Estimated by a model fitted to DFT

{"formula": "OsB2 (210) with an Au (001) overlayer", "xc": "ML-predicted r2SCAN+rVV10", "remark": "this method has passed no lab check, and failed one on pairs that react", "work of separation (WoS) [J m-2]": 2.5}